Task: estimate the ML-r2SCAN+U result for Sr2La2NiTe2O12 [R-3, #148] (at 300 K).
Answer: phonon frequency below which 50% of the heat is carried 52.6 1/cm

Q: What does ML-r2SCAN+rVV10 give for Ta(110) on rock salt-structured TiC(001) (remark: this method failed a lab check)?
A: The θ_c is 66 °.